All results below come from a machine-learned surrogate that estimates what the named method would give; none is a calculation or measurement. Some random noise has been added.

With ML-estimated r2SCAN, the bulk-to-interface segregation energy for the Zn_i defect located at the Si(100)/YRh (relaxed from COD 2310893) boundary (remark: an idealized interface) is -2.6 eV.
With the ML-estimated r2SCAN functional, the interfacial segregation energy for an extra nitrogen atom between lattice sites placed at the In (body-centred tetragonal)-on-SiGe(100) interface (remark: an idealized interface) works out to about -1.5 eV.
Here the association energy (energy released on pairing, with all species neutral) for a pair of adjacent defects in MoSe2 monolayer comprising substitutional yttrium on the Mo site and one gold atom in place of a host Mo atom is given by ML-estimated HSE06 as 1.0 eV.
Our ML-estimated r2SCAN estimate of the segregation energy (negative when the best interface site is more stable than a site inside the semiconductor) for one hafnium atom in an interstitial position at the interface of RhGe on SiGe(110) (remark: an idealized interface) is -3.29 eV.
For the TiNi2Ga/Si(100) interface with the Zr_i defect (remark: an idealized interface), the ML-estimated r2SCAN interface segregation energy (lowest-energy interface site minus semiconductor bulk site) is -2.0 eV.
The binding energy (positive if they attract) (between neutral defects) obtained with ML-estimated HSE06 for the (Pd(i)–Sc(i)) defect complex in elemental silicon-I is about 1.2 eV.
At the ML-estimated r2SCAN+rVV10 level, the relaxed interfacial work of separation for orthorhombic perovskite-type YAlO3(010) covered first with 0.19 ML of carbon and then with W(110) (remark: this method failed a lab check: a work of adhesion's change between two substrates) is 2.57 J m-2.
[ML-estimated r2SCAN] The bulk-to-interface segregation energy for the zinc interstitial in the interfacial region of RhSi/Ge(100) (remark: an idealized interface) is -2.1 eV.
With the ML-estimated HSE06 functional, the incremental interstitial binding energy for silicon (Si) containing one zinc atom in an interstitial position attached to a vacancy with three Bi on neighbouring lattice sites (remark: all defects neutral) works out to 2.5 eV.
Entry for substitutional magnesium on the Ge site at the buried interface of WSi2-covered Ge(100) (remark: an idealized interface): ML-estimated r2SCAN best-site segregation energy (interface minus semiconductor interior) = -1.8 eV.
Our ML-estimated HSE06 estimate of the Eb for neutral pair from neutral constituents (energy released on pairing) for a sulfur interstitial defect adjacent to a cadmium substitutional on copper in cuprite Cu2O is 1.9 eV.
Going by ML-estimated HSE06, the pair binding energy (isolated defects minus complex) for neutral pair from neutral constituents for Ni on Si's site next to interstitial O in zinc-blende SiGe (F-43m, an ordered alloy) should be 0.2 eV.
